Compound & Symmetry & Theory & Remark & Result \\
\hline
C$_{10}$H$_{16}$Cl$_{2}$Cs$_{2}$ & P2$_{1}$/c & ML-DFT-HSE06 & - & estimated electronic band gap 6.28 eV \\
Ba0.5Ca0.5HfO3/PbTiO3 on LaScO3(001) & - & an ML model of a dielectric-dependent hybrid with spin–orbit coupling & this method failed a lab check & VBO (Ba$_{0.5}$Ca$_{0.5}$HfO$_{3}$ − PbTiO$_{3}$) -1.55 eV \\